# Neural-network predictions for known or invented materials

ML-r2SCAN run on MgGaO3 (space group Pm-3m), (211) surface finished: valence band maximum below the vacuum level = 6.38 eV
ML-r2SCAN run on beta-FeNaO2(100) surface finished: valence band maximum below the vacuum level = 4.28 eV
ML-r2SCAN run on Al2SSi(110) surface (space group I-42d, #122) finished: valence band maximum below the vacuum level = 5.33 eV
ML-r2SCAN run on B4Cs4CuHg3Te12(001) surface (space group C2/c, #15) finished: valence band maximum below the vacuum level = 4.32 eV
ML-r2SCAN run on Ag2Al10Cu3F35(021) surface (space group C2/m, #12) finished: valence band maximum below the vacuum level = 5.60 eV
ML-r2SCAN+rVV10 run on OsSbSe(100) surface (space group P21/c, #14) finished: valence band maximum below the vacuum level = 4.99 eV
ML-r2SCAN+rVV10 run on AlLiMgP2(113) surface (space group P-4m2, #115) finished: valence band maximum below the vacuum level = 4.82 eV
ML-r2SCAN run on GaO6Sm3(110) surface (space group Cmc21, #36) (remark: 4f levels left out) finished: valence band maximum below the vacuum level = 5.35 eV
ML-r2SCAN run on Na2ZnSiTe2S2 (space group Pc), (010) surface finished: valence band maximum below the vacuum level = 5.12 eV
ML-r2SCAN run on O5SbTa(010) surface (space group Cc, #9) finished: valence band maximum below the vacuum level = 7.52 eV
ML-r2SCAN+rVV10 run on AgAlP4Si2(010) surface (space group Pc, #7) finished: valence band maximum below the vacuum level = 5.61 eV
ML-r2SCAN+rVV10 run on MgO6RuTa(100) surface (space group P42nm, #102) finished: valence band maximum below the vacuum level = 7.15 eV
ML-r2SCAN+rVV10 run on F6RuSe2(111) surface (space group P-1, #2) finished: valence band maximum below the vacuum level = 6.69 eV
ML-r2SCAN run on LiNa3O12V4(102) surface (space group P-1, #2) finished: valence band maximum below the vacuum level = 7.19 eV
ML-r2SCAN run on Ni4Sb2O9 (space group Pbam), (010) surface finished: valence band maximum below the vacuum level = 5.98 eV
ML-r2SCAN+rVV10 run on Bi8PdO8Br12 (space group C2/m), (021) surface finished: valence band maximum below the vacuum level = 6.56 eV
ML-r2SCAN+rVV10 run on O4SeSi(111) surface (space group P-1, #2) finished: valence band maximum below the vacuum level = 7.28 eV
ML-r2SCAN run on BiClO2Pd(010) surface (space group Cmcm, #63) finished: valence band maximum below the vacuum level = 6.10 eV
ML-PBEsol run on Mo2O8PrTl(310) surface (space group Pbcn, #60) (remark: 4f levels left out) finished: valence band maximum below the vacuum level = 6.99 eV
ML-r2SCAN run on AcAg6LaTe6(11-23) surface (space group R-3, #148) finished: valence band maximum below the vacuum level = 4.99 eV
ML-r2SCAN+rVV10 run on Ba2Cs3Se6U(11-1) surface (space group C2/m, #12) finished: valence band maximum below the vacuum level = 3.67 eV
ML-r2SCAN+rVV10 run on C13H12F3NO2(201) surface (space group P21, #4) finished: valence band maximum below the vacuum level = 5.84 eV
ML-r2SCAN+rVV10 run on GeMn2Se4(100) surface (space group Pnma, #62) finished: valence band maximum below the vacuum level = 5.56 eV
ML-r2SCAN+rVV10 run on F2HKMg(120) surface (space group I-4, #82) finished: valence band maximum below the vacuum level = 5.10 eV